compound	space group	functional	remark	result
NiRuGa	Ama2	ML-r2SCAN	-	imaginary part of the dielectric constant due to interband transitions at 1.25 eV 41.8
Nb3Pt on a GaN(000-1) substrate	-	ML-r²SCAN with HSE06 band edges	this method failed a lab check	Schottky barrier height for holes 2.45 eV
TlMg2TaO6	Fm-3m	ML-HSE06	-	refractive index (RI) 2.08
PtSn2 on a ZnO(000-1) substrate	-	ML-r²SCAN with HSE06 band edges	this method failed a lab check	Schottky barrier height for holes 2.14 eV
interface between Co(0001) and CrB-structured YSi(010)	-	ML-r²SCAN+rVV10	this method failed a lab check	effective work of adhesion min(W_sep, 2γ_metal) 2.65 J m⁻²
Zn3MoO6	R3	ML-r²SCAN shifted to the HSE06 gap	-	real part of the refractive index for E ∥ c at 589 nm 2.33
K12ThSi3NiO15	P21/c	ML-r²SCAN+U	-	electron density-of-states effective mass 8.5 m_0
NiPt7Ge2	I4/mmm	ML-r2SCAN	-	Re εr at 633 nm wavelength -7.9
ZnY2S4 thiospinel	-	ML-r2SCAN	-	refractive index (RI) 2.41
C14H4N4F6	P-1	ML-r²SCAN+rVV10	-	energy spacing of the two uppermost valence bands 0.318 eV
In2MnPd	P4/mmm	ML-r2SCAN	-	smallest principal value of unscreened ħω_p 5.60 eV
InGeS3	P-31m	ML-r²SCAN with spin–orbit coupling	-	spin splitting of the valence band 0.00 meV